Estimated by a model fitted to DFT

compound & method & remark & work of separation [J/m²] \\
\hline
Im-3m Nb(100) on P42/mnm ZnSb2O6(100) & surrogate r2SCAN+rVV10 & this method failed a lab check: work of separation & 4 \\
hexagonal LiPd (10-10)/rhombohedral Ba3Nb2O8 (01-12) & surrogate r2SCAN+rVV10 & this method failed a lab check: work of separation & 0.9 \\
cubic V3Ge (111)/rhombohedral RbTmO2 (0001) & surrogate r2SCAN+rVV10 & this method failed a lab check: work of separation & 0.5 \\
Ti (0001)/B-terminated MgB2 (0001) & surrogate r2SCAN+rVV10 & this method has passed no lab check, and failed one on pairs that react & 8 \\
cubic FeNi3 (111)/body-centered tetragonal In (101) & surrogate r2SCAN+rVV10 & - & 2.5 \\
cubic LuPd (100)/orthorhombic Cu3Ge (001) & surrogate r2SCAN+rVV10 & - & 3.1 \\
Fm-3m Al(100) on I-42m Cu2CdSnS4(001) & surrogate r2SCAN+rVV10 & this method failed a lab check: work of separation & 1 \\
TiN(001) on Si-ended CoSi(111) (FeSi structure) & surrogate r2SCAN+rVV10 & this method has passed no lab check, and failed one on pairs that react & 1.9 \\
Pm-3m ZrRu(100) on C2/m Hf2Te(001) & surrogate r2SCAN+rVV10 & - & 2.6 \\
Fm-3m Rh(100) on Pm-3n V3Sb(100) & surrogate r2SCAN+rVV10 & - & 5.2 \\
orthorhombic AuSn4 (010)/tetragonal Ba2PbO4 (001) & surrogate r2SCAN+rVV10 & this method failed a lab check: work of separation & 0.8 \\
tetragonal MnPd (110)/orthorhombic Mo2C (010) & surrogate r2SCAN+rVV10 & - & 3.5 \\